Output of a DFT surrogate for known or invented materials:

We ran ML-r²SCAN+rVV10 on monoclinic Gd1 O7 Y3 [No. 12] and found that its B0 is 153 GPa. When monoclinic Nb1 Si4 V3 [No. 6] is calculated with ML-r2SCAN, the B0 is 178 GPa.